Compound  Space group  System  Functional  Remark  Result
Li$_3$BeC$_2$  P-3  -  ML-r²SCAN  -  mean linear CTE at 300 K 21.4 ppm/°C
NaBrO4·H2O  C2/c  -  ML-r²SCAN  -  bulk modulus K 19.7 GPa
AgIn$_4$Cu$_3$F$_{12}$  Im-3  -  ML-r²SCAN  -  ΔH$_f$ -1.93 eV/atom
Ti in the Rh matrix (T = 650 K)  -  -  ML-r²SCAN  -  free energy of solute segregation to grain boundaries -0.16 eV
monolayer α-In2Se3 (octahedral In down) on As(01-12)  -  -  ML-r²SCAN+rVV10  -  unrelaxed interfacial cleavage energy 0.35 J m⁻²
CoHBr  Cmc2$_1$  -  ML-r²SCAN+rVV10  -  hole effective mass m$_h$* 3.5 m_0
In$_2$Ge$_2$S$_7$  Pmn2$_1$  (010)-oriented surface  ML-r²SCAN  -  ionization potential (IP) 6.84 eV
SmBi$_3$O$_6$  Ia-3  -  ML-r²SCAN  -  average electron effective mass 0.95 m_0
Hf3Ti8GeN4  P-6m2  -  ML-r²SCAN  -  bulk modulus K 173 GPa
PbSnO$_3$–YLu$_{0.75}$Ga$_{0.25}$O$_3$ heterointerface on PbTiO$_3$(001)  -  -  an ML model of a dielectric-dependent hybrid with spin–orbit coupling  this method failed a lab check  conduction-band edge of the second layer above that of the first layer 2.80 eV
Tc in Co at 700 K  -  -  ML-r²SCAN  -  free energy of solute segregation to grain boundaries -0.24 eV
amorphous Sc58Ni42 oxynitride with 51% N  -  -  ML-r²SCAN with HSE06's shift  a learned potential made the glass; this method failed a lab check  predicted Tauc band gap 3.00 eV